# Approximate values from a learned model

- Sr6Zn2Al [C2/m]: ML-DFT-r2SCAN interband part of Im ε(ω) at a photon energy of 5 eV 2.5
- Ca14La2Sb7Pt7N8 [P-6m2]: ML-r2SCAN+rVV10 interband part of Im ε(ω) at a photon energy of 5 eV 7.0
- Au$_{3}$CaCe$_{5}$Sr$_{3}$ [Cmmm]: ML-DFT-r2SCAN interband part of Im ε(ω) at a photon energy of 5 eV 4.5
- Cu5Ge [P-1]: ML-DFT-r2SCAN interband part of Im ε(ω) at a photon energy of 5 eV 7.3
- AuCu$_{3}$La$_{2}$ [Fmmm]: ML-DFT-r2SCAN interband part of Im ε(ω) at a photon energy of 5 eV 5.3
- Sc3SiB6 [Imma]: ML-DFT-r2SCAN interband part of Im ε(ω) at a photon energy of 5 eV 9
- CuInMg [Ima2]: ML-DFT-r2SCAN interband part of Im ε(ω) at a photon energy of 5 eV 2.9
- Ca$_{5}$Mg$_{2}$YZn$_{2}$ [Cm]: ML-DFT-r2SCAN interband part of Im ε(ω) at a photon energy of 5 eV 3.1
- MnCo5Ga2 [P4/mmm]: ML-DFT-r2SCAN interband part of Im ε(ω) at a photon energy of 5 eV 7.1
- La$_{4}$NSiY [Cmcm]: ML-DFT-r2SCAN interband part of Im ε(ω) at a photon energy of 5 eV 6.5
- B$_{2}$Mg$_{2}$PRu$_{5}$ [P4/mbm]: ML-DFT-r2SCAN interband part of Im ε(ω) at a photon energy of 5 eV 9
- BiIn$_{2}$SiTe$_{4}$ [Fmm2]: ML-r2SCAN+rVV10 interband part of Im ε(ω) at a photon energy of 5 eV 6.1
- InMnZr$_{6}$ [Pmc2$_{1}$]: ML-DFT-r2SCAN interband part of Im ε(ω) at a photon energy of 5 eV 7.8
- Mg2Pd3Au [Fd-3m]: ML-DFT-r2SCAN interband part of Im ε(ω) at a photon energy of 5 eV 4.2
- BaAu4Ga6 [P-6m2]: ML-DFT-r2SCAN interband part of Im ε(ω) at a photon energy of 5 eV 4.7
- Fe$_{3}$Ge$_{5}$Ir$_{3}$Sn$_{5}$Sr$_{4}$ [P6$_{3}$/mmc]: ML-DFT-r2SCAN interband part of Im ε(ω) at a photon energy of 5 eV 9
- AgPd$_{6}$Sc [P4/mmm]: ML-DFT-r2SCAN interband part of Im ε(ω) at a photon energy of 5 eV 6.2
- Ir$_{2}$RhZn$_{8}$ [Immm]: ML-DFT-r2SCAN interband part of Im ε(ω) at a photon energy of 5 eV 9
- Ir2Pd3In [Cmmm]: ML-DFT-r2SCAN interband part of Im ε(ω) at a photon energy of 5 eV 6.0
- B$_{4}$ErPa [Pbam]: ML-DFT-r2SCAN interband part of Im ε(ω) at a photon energy of 5 eV 9
- Ca$_{2}$Pt$_{2}$Y [P4/mbm]: ML-DFT-r2SCAN interband part of Im ε(ω) at a photon energy of 5 eV 5.9
- Sr$_{2}$V$_{17}$ [R-3m]: ML-DFT-r2SCAN interband part of Im ε(ω) at a photon energy of 5 eV 7.1
- CTi [P6$_{3}$/mmc]: ML-DFT-r2SCAN interband part of Im ε(ω) at a photon energy of 5 eV 11
- As$_{2}$Ni$_{7}$S [I4/mmm]: ML-DFT-r2SCAN interband part of Im ε(ω) at a photon energy of 5 eV 6.4